ML-HSE06 hybrid DFT gives Al3Cr3Fe6Bi6O25 [R3m, no. 160] an estimated energy gap of 1.65 eV.
an ML model of an optimally tuned hybrid with spin-orbit coupling gives LiBeBi [R-3] an estimated energy gap of 0.89 eV.
ML-DD-r²SCANH with spin-orbit coupling gives Lu6Hf4O17 [C2/c, no. 15] an estimated energy gap of 6.98 eV.
ML-HSE06 hybrid DFT gives C32H30MnN2O10 [P-1, no. 2] an estimated energy gap of 2.55 eV.